Compound  Space group  System  Method  Remark  Result
GdGa$_{3}$Bi$_{4}$O$_{12}$  No. 15  -  ML-r²SCAN+rVV10  -  B$_{0}$ 109 GPa
KAuS$_{2}$  No. 63  -  ML-HSE  -  ε$_{inf}$ 4.90
Tm$_{3}$Zr$_{3}$Sb$_{6}$AuS$_{4}$  No. 141  -  ML-r²SCAN+rVV10, from the Fermi surface  -  mean intraband plasma frequency 3.56 eV
YLu$_{2}$SnBi$_{3}$S$_{10}$ (001)  No. 4  -  ML-r²SCAN+rVV10  -  surface energy 0.41 J/m2
P-31m SrSb2O6(10-12) on R-3c LaAlO3(11-20)  -  -  ML-r²SCAN+rVV10 with HSE06 band edges  -  VBO (SrSb$_{2}$O$_{6}$ relative to LaAlO$_{3}$) -1.27 eV
Ru$_{4}$Si$_{3}$  No. 62  -  ML-r²SCAN  without LO-TO splitting  highest Γ-point phonon frequency 426 1/cm
C4H6PtO6  P21/c  -  ML-HSE  -  ε$_{inf}$ 2.75
Bi$_{2}$Se$_{3}$ monolayer supported on Rh(111)  -  -  ML-r²SCAN+rVV10  -  unrelaxed interfacial cleavage energy 1.67 J/m2
melt-quenched amorphous Ge$_{0.29}$Si$_{0.1}$Se$_{0.61}$  -  -  ML-r²SCAN+D3  a learned potential made the glass  estimated gap without tail states 1.78 eV
Ba3CdZr4(PO4)8  P1  -  ML-r²SCAN+U  -  B$_{0}$ 56 GPa
Ra$_{3}$SrGe$_{2}$O$_{8}$  No. 8  -  ML-HSE  -  ε$_{inf}$ 3.28
K$_{3}$Sc(PO$_{4}$)$_{2}$  No. 164  -  ML-r²SCAN  -  m$_{h}$ 4.2 m_0
Li$_{2}$MnTeO$_{6}$ (10$\bar{1}$1)  No. 146  from the bulk band edges  ML-HSE  -  ionization energy 7.98 eV
CuHAsO$_{4}$·H$_{2}$O  No. 2  neutral O monovacancy ($\mathrm{V_{O}}$), at the O-rich extreme  ML-r²SCAN+U  -  formation energy 1.97 eV
FeInO$_{4}$  No. 109  -  ML-r²SCAN+U  -  free-carrier plasma frequency 1.28 eV
In$_{x}$Al$_{1-x}$P (x = 0.75)/Al$_{0.5625}$Ga$_{0.4375}$As$_{0.8125}$Sb$_{0.1875}$ heterojunction on a (001) GaAs substrate  -  -  ML-HSE06 with spin–orbit coupling  this method failed a lab check  VBO (In$_{0.75}$Al$_{0.25}$P relative to Al$_{0.5625}$Ga$_{0.4375}$As$_{0.8125}$Sb$_{0.1875}$) -0.56 eV